Machine-learning estimates, not calculations

## I4_1/amd Sn(101) on a C2/m MgV2O6(001) substrate
surrogate r2SCAN+rVV10 results
remark: this method failed a lab check: work of separation
W_sep: 0.42 J m-2

## Fm-3m CoSi2(111) on C2/c Nb2O5(100)
surrogate r2SCAN+rVV10 results
remark: this method failed a lab check: work of separation
W_sep: 1.01 J m-2

## Pm-3m Sc3InN(100) on Fm-3m TaC(100)
surrogate r2SCAN+rVV10 results
W_sep: 3.92 J m-2

## Pnma PdSi(101) on a Fm-3m LaH2(110) substrate
surrogate r2SCAN+rVV10 results
W_sep: 1.68 J m-2

## Ta(110) on Hf-ended SrHfO3(010) (orthorhombic perovskite structure)
surrogate r2SCAN+rVV10 results
remark: this method failed a lab check: a work of adhesion's change between two substrates
W_sep: 2.02 J m-2

## Au(111) on a NbO(110) (niobium monoxide type) substrate
surrogate r2SCAN+rVV10 results
remark: this method has passed no lab check, and failed one on pairs that react
W_sep: 2.5 J m-2

## P2_1/c Pd7Se2(001) on a F-43m GaAs(110) substrate
surrogate r2SCAN+rVV10 results
remark: this method failed a lab check: work of separation
W_sep: 1.56 J m-2

## R-3c Ti2O3(11-20) on a P6/mmm NbB2(10-11) substrate
surrogate r2SCAN+rVV10 results
W_sep: 1.77 J m-2

## P6_3mc ZnO(0001)B on a Fd-3m Si(111) substrate
surrogate r2SCAN+rVV10 results
W_sep: 2.48 J m-2

## P21/m ZrSe3(101) on Fm-3m BaO(100)
surrogate r2SCAN+rVV10 results
W_sep: 0.5 J m-2

## P-62m Pd2Ge(10-10) on a C2/m Nb2Se(001) substrate
surrogate r2SCAN+rVV10 results
W_sep: 1.74 J m-2

## Pnma Ni2Ge(001) on a Pnnm FeP2(010) substrate
surrogate r2SCAN+rVV10 results
remark: this method failed a lab check: work of separation
W_sep: 3.38 J m-2